Provenance: each value below was estimated by a machine-learned model emulating the named method, and none was calculated or measured. Some random noise has been added.

The ML-predicted HSE06 prediction for the pair dissociation energy (energy needed to split the neutral pair into isolated neutral defects) of substitutional O in the first coordination shell of a single H interstitial in germanium is 2.0 eV.
Entry for Sb at a site normally held by Si at the junction of WGe2 and Si(111) (remark: an idealized interface): ML-predicted r2SCAN segregation energy (dopant energy at the best interface site minus that inside the semiconductor) = -1.36 eV.
Note that the ML-predicted r2SCAN relaxed separation work for Si-ended FeSi-type CoSi(111) covered first with O at an areal density of 7.5 nm^-2 and then with NiAl(110) (remark: not checked against measurements) is 1.1 J/m2.
Entry for Si (Fd-3m) with a single S atom replacing Si sitting right next to Sc at a site normally held by Si (remark: all defects neutral): ML-predicted HSE06 binding energy = about 3.1 eV.
In ML-predicted r2SCAN, the segregation energy (best interface site versus semiconductor bulk, negative values favour pile-up) associated with Sn occupying one Si site at the interface between HfRu and Si(110) (remark: an idealized interface) is about -0.9 eV.
System: Mo(110)/pseudobrookite-type Ta3N5(110) with 0.12 ML of F between film and substrate (remark: this method failed its lab check); functional: ML-predicted r2SCAN+rVV10; separation energy per unit area (after relaxation, impurity kept on the side that minimizes the energy): 2.5 J/m2.
